Task: estimate the ML-r²SCAN with HSE06's shift result for amorphous Te79W21 oxide (remark: a learned potential made the glass; this method failed a lab check).
Answer: estimated Tauc gap 3.5 eV

Task: estimate the ML-r²SCAN with HSE06's shift result for non-crystalline Ti0.48Hf0.25Sc0.2Ta0.07O1.94 (remark: a learned potential made the glass; this method failed a lab check).
Answer: estimated Tauc gap 4.2 eV

Task: estimate the ML-r²SCAN with HSE06's shift result for non-crystalline aluminum boron oxynitride (B/(Al+B) = 0.28, N/(N+O) = 0.37) (remark: a learned potential made the glass; this method failed a lab check).
Answer: estimated Tauc gap 5.0 eV

Task: estimate the ML-r²SCAN with HSE06's shift result for non-crystalline S0.8Ge0.16In0.04 (remark: a learned potential made the glass; this method failed a lab check).
Answer: estimated Tauc gap 2.3 eV

Q: What does ML-r²SCAN with HSE06's shift give for non-crystalline Ge0.47In0.34W0.19O2.02 (remark: a learned potential made the glass; this method failed a lab check)?
A: The estimated Tauc gap is 4.0 eV.

Q: What does ML-r²SCAN with HSE06's shift give for non-crystalline Ge0.57Te0.29Sn0.09Sb0.05 (remark: a learned potential made the glass; this method failed a lab check)?
A: The estimated Tauc gap is 0.3 eV.

Q: What does ML-r²SCAN with HSE06's shift give for non-crystalline silicon aluminum lanthanum oxynitride (Al/(Si+Al+La) = 0.4, La/(Si+Al+La) = 0.17, N/(N+O) = 0.5) (remark: a learned potential made the glass; this method failed a lab check)?
A: The estimated Tauc gap is 4.6 eV.

Q: What does ML-r²SCAN with HSE06's shift give for non-crystalline silicon aluminum oxynitride (Al/(Si+Al) = 0.21, N/(N+O) = 0.67) (remark: a learned potential made the glass; this method failed a lab check)?
A: The estimated Tauc gap is 4.9 eV.